Estimates from a network trained on simulations for real and hypothetical materials

non-crystalline Co75B18P7 (at.%) by ML-r2SCAN meta-GGA (remark: a learned potential made the glass) -> formation energy 0.0 eV/atom
tetragonal Ca4Y2Zn3Ni27 (P4_2/mmc) by ML-r2SCAN meta-GGA -> bulk modulus 138 GPa
Ga30Te29S41 glass (at.%) by an ML model of a learned potential -> density 4.2 g/cm³
bilayer Pt2SbTe2 by ML-r2SCAN+rVV10 (remark: this method failed a lab check) -> work of separation 0.56 J/m²